Compound, Functional, Equilibrium interface separation deq [Å]
B-terminated ZrB2(0001) with a Fe(110) overlayer, ML-r2SCAN+rVV10, 1.72